# Output of a DFT surrogate for possibly hypothetical materials (not simulated directly)

* interface of In0.25Ga0.75As0.625Sb0.375 with InxGa1−xAs (x = 0.9375), pseudomorphic on InP0.8125Sb0.1875(001): ML-HSE06 with spin–orbit coupling (remark: this method failed a lab check) E_v(first layer) - E_v(second layer) 0.32 eV
* interface of InxGa1−xAs (x = 0.625) with Al0.25Ga0.75As0.625Sb0.375, pseudomorphic on AlP0.3125Sb0.6875(001): ML-HSE06 with spin–orbit coupling (remark: this method failed a lab check) E_v(first layer) - E_v(second layer) -0.24 eV